Rough figures, taken from calculations and perturbed at random.

Evaluating the hole barrier from the first layer into the second for In0.5625Al0.4375P/In0.25Ga0.75As0.375P0.625 on GaAs(001) with approximate HSE06 + SOC gives about -0.27 eV.
The hole barrier from the first layer into the second for the junction between β-AlGaO₃ and β-(AlₓGa₁₋ₓ)₂O₃ (x = 0.125), pseudomorphic on β-Ga₂O₃(001) (remark: this method failed a lab check: barrier for holes), according to approximate dielectric-dependent hybrid + SOC, is -0.04 eV.
The approximate HSE06 + SOC prediction for the hole barrier from the first layer into the second of the junction between Al₀.₆₂₅Ga₀.₃₇₅P₀.₆₂₅Sb₀.₃₇₅ and Al₀.₇₅Ga₀.₂₅As₀.₆₂₅P₀.₃₇₅, pseudomorphic on GaAs(001) is about 0.5 eV.
The approximate HSE06 + SOC number for the hole barrier from the first layer into the second of GaAs/In0.5625Al0.3125Ga0.125P on GaAs(001) is about 0.49 eV.
The short answer is that the approximate HSE06 + SOC hole barrier from the first layer into the second for GaSb/In0.25Ga0.75As0.375Sb0.625 on GaSb(110) is about 0.3 eV.
Note on GaN/In0.25Al0.75N on Mg0.0625Zn0.9375O(0001) (remark: this method failed a lab check: barrier for holes): hole barrier from the first layer into the second with approximate HSE06 + SOC is 0.28 eV.
Here the hole barrier from the first layer into the second for β-Al0.5Ga1.5O3/β-Al0.75Ga1.25O3 on β-Al0.5Ga1.5O3(010) (remark: this method failed a lab check: barrier for holes) is given by approximate dielectric-dependent hybrid + SOC as about -0.11 eV.
Approximate HSE06 + SOC puts the hole barrier from the first layer into the second for the junction between AlₓGa₁₋ₓP (x = 0.1875) and AlₓGa₁₋ₓP (x = 0.375), pseudomorphic on GaP(001) at about -0.12 eV.
